Estimated by a model fitted to DFT

pentaniobium trisilicide (101)/NdZn (110) / ML-predicted r2SCAN+rVV10 / W_sep 2.86 J/m2